Estimated by a model fitted to DFT

## fluorite-type NiSi$_{2}$(110)/hexagonal HfB$_{2}$(0001) interface
estimated r²SCAN+rVV10 results
ideal work of separation (W$_{sep}$): 4.43 J m-2

## cubic Fe$_{4}$N(110)/orthorhombic Sc$_{2}$S$_{3}$(001) interface
estimated r²SCAN+rVV10 results
remark: this method failed a lab check: work of separation
ideal work of separation (W$_{sep}$): 1.9 J m-2

## B2 HoRh(110)/hexagonal NdGa$_{2}$(10$\bar{1}$1) interface
estimated r²SCAN+rVV10 results
ideal work of separation (W$_{sep}$): 2.45 J m-2

## Fd-3m CoCr2O4(100) on Pbam PbZrO3(001)
estimated r²SCAN+rVV10 results
ideal work of separation (W$_{sep}$): 2.04 J m-2